Estimated by a model fitted to DFT

SiC in F-43m, Ru migration by the vacancy mechanism, 3C, on Si's site, paired with a vacancy of Si, charge +4 / ML-DFT (r2SCAN) / migration barrier 5.77 eV